{"formula": "P6/mmm YB2(11-20) on Pm-3m ScAl3(100)", "xc": "ML-r²SCAN+rVV10", "remark": "this method failed a lab check", "ideal work of separation (W_sep) [J/m^2]": 2.56}
{"formula": "film of rhombohedral Al4C3(0001) on cubic BaS(100)", "xc": "ML-r²SCAN+rVV10", "remark": "this method failed a lab check", "ideal work of separation (W_sep) [J/m^2]": 0.51}
{"formula": "film of tetragonal CrO2(101) on SnSbSe(001) [Pnna]", "xc": "ML-r²SCAN+rVV10", "remark": "this method failed a lab check", "ideal work of separation (W_sep) [J/m^2]": 0.54}
{"formula": "film of cubic Mg2Sn(110) on orthorhombic SrZnO2(101)", "xc": "ML-r²SCAN+rVV10", "remark": "this method failed a lab check", "ideal work of separation (W_sep) [J/m^2]": 1.06}
{"formula": "film of tetragonal Cu2ZnGeSe4(001) on SnSe(010) [Cmcm]", "xc": "ML-r²SCAN+rVV10", "remark": "this method failed a lab check", "ideal work of separation (W_sep) [J/m^2]": 0.57}
{"formula": "film of hexagonal NiSb(10-10) on fcc Au(111)", "xc": "ML-r²SCAN+rVV10", "remark": "this method failed a lab check", "ideal work of separation (W_sep) [J/m^2]": 1.58}
{"formula": "film of rhombohedral Ba2PCl(10-14) on fluorite CaF2(111)", "xc": "ML-r²SCAN+rVV10", "remark": "this method failed a lab check", "ideal work of separation (W_sep) [J/m^2]": 0.45}
{"formula": "film of 1T-PtTe2(0001) on orthorhombic NbB(010)", "xc": "ML-r²SCAN+rVV10", "remark": "this method failed a lab check", "ideal work of separation (W_sep) [J/m^2]": 2.47}
{"formula": "film of trigonal SrMg2Bi2(0001) on fcc Cu(110), coincidence cell 2", "xc": "ML-r²SCAN+rVV10", "remark": "this method failed a lab check", "ideal work of separation (W_sep) [J/m^2]": 1.81}
{"formula": "film of tetragonal Hf2Si(101) on cubic CaS(100)", "xc": "ML-r²SCAN+rVV10", "remark": "this method failed a lab check", "ideal work of separation (W_sep) [J/m^2]": 1.08}
{"formula": "film of rhombohedral NaScO2(0001) on rhombohedral RbSmS2(10-14)", "xc": "ML-r²SCAN+rVV10", "remark": "this method failed a lab check", "ideal work of separation (W_sep) [J/m^2]": 0.65}
{"formula": "Pm-3m KZnF3(100) on P21/c TaON(100)", "xc": "ML-r²SCAN+rVV10", "remark": "this method failed a lab check", "ideal work of separation (W_sep) [J/m^2]": 1.39}
{"formula": "film of monoclinic Nb6C5(110) on fergusonite GdNbO4(110)", "xc": "ML-r²SCAN+rVV10", "remark": "this method failed a lab check", "ideal work of separation (W_sep) [J/m^2]": 1.85}
{"formula": "film of tetragonal BiOF(001) on cubic C(110), coincidence cell 2", "xc": "ML-r²SCAN+rVV10", "remark": "this method failed a lab check", "ideal work of separation (W_sep) [J/m^2]": 0.59}
{"formula": "film of trigonal Ge2As2Te5(0001) on tetragonal BaMoO4(101)", "xc": "ML-r²SCAN+rVV10", "remark": "this method failed a lab check", "ideal work of separation (W_sep) [J/m^2]": 0.26}
{"formula": "Fm-3m HgF2(110) on Pm-3n V3Si(100)", "xc": "ML-r²SCAN+rVV10", "remark": "this method failed a lab check", "ideal work of separation (W_sep) [J/m^2]": 4.45}
{"formula": "P-3m1 CaMg2N2(0001) on P63mc CdS(0001)A", "xc": "ML-r²SCAN+rVV10", "remark": "this method failed a lab check", "ideal work of separation (W_sep) [J/m^2]": 0.99}
{"formula": "film of D022 NbGa3(101) on fcc Cu(111)", "xc": "ML-r²SCAN+rVV10", "remark": "this method failed a lab check", "ideal work of separation (W_sep) [J/m^2]": 3.02}
{"formula": "film of hexagonal perovskite Ba5Nb4O15(0001) on rhombohedral Sb2Te3(0001)", "xc": "ML-r²SCAN+rVV10", "remark": "this method failed a lab check", "ideal work of separation (W_sep) [J/m^2]": 0.31}
{"formula": "film of tetragonal Hf5Te4(110) on hexagonal TaS2(0001)", "xc": "ML-r²SCAN+rVV10", "remark": "this method failed a lab check", "ideal work of separation (W_sep) [J/m^2]": 1.18}
{"formula": "film of tetragonal Ba2SnO4(001) on orthorhombic LaCrO3(110)", "xc": "ML-r²SCAN+rVV10", "remark": "this method failed a lab check", "ideal work of separation (W_sep) [J/m^2]": 1.04}
{"formula": "film of fcc Rh(100) on cubic Ca3SnO(110)", "xc": "ML-r²SCAN+rVV10", "remark": "this method failed a lab check", "ideal work of separation (W_sep) [J/m^2]": 2.26}
{"formula": "film of tetragonal Sn(101) on cubic Pd13Te3(111)", "xc": "ML-r²SCAN+rVV10", "remark": "this method failed a lab check", "ideal work of separation (W_sep) [J/m^2]": 2.95}
{"formula": "film of hexagonal Pd2Si(11-21) on chalcopyrite CaGeN2(110)", "xc": "ML-r²SCAN+rVV10", "remark": "this method failed a lab check", "ideal work of separation (W_sep) [J/m^2]": 1.99}
{"formula": "film of bcc Li(100) on L12 NbIr3(110)", "xc": "ML-r²SCAN+rVV10", "remark": "this method failed a lab check", "ideal work of separation (W_sep) [J/m^2]": 3.19}
{"formula": "film of tetragonal ZnSnAs2(110) on rhombohedral CaCO3(0001)", "xc": "ML-r²SCAN+rVV10", "remark": "this method failed a lab check", "ideal work of separation (W_sep) [J/m^2]": 0.53}
{"formula": "film of trigonal HfTe2(0001) on β-Mo2N(001)", "xc": "ML-r²SCAN+rVV10", "remark": "this method failed a lab check", "ideal work of separation (W_sep) [J/m^2]": 1.25}
{"formula": "Fm-3m Fe3Al(100) on P63/mmc WSe2(0001)", "xc": "ML-r²SCAN+rVV10", "remark": "this method failed a lab check", "ideal work of separation (W_sep) [J/m^2]": 1.02}
{"formula": "film of fluorite CaF2(110) on rhombohedral NaNO3(10-11), coincidence cell 2", "xc": "ML-r²SCAN+rVV10", "remark": "this method failed a lab check", "ideal work of separation (W_sep) [J/m^2]": 0.50}
{"formula": "film of γ-Li3PO4(100) on hexagonal ZnO(11-20)", "xc": "ML-r²SCAN+rVV10", "remark": "this method failed a lab check", "ideal work of separation (W_sep) [J/m^2]": 1.08}
{"formula": "Fd-3m YPt2(110) on P63/mmc Ta4AlC3(0001)", "xc": "ML-r²SCAN+rVV10", "remark": "this method failed a lab check", "ideal work of separation (W_sep) [J/m^2]": 4.04}
{"formula": "film of trigonal Ti2O(0001) on hexagonal WSe2(0001)", "xc": "ML-r²SCAN+rVV10", "remark": "this method failed a lab check", "ideal work of separation (W_sep) [J/m^2]": 1.65}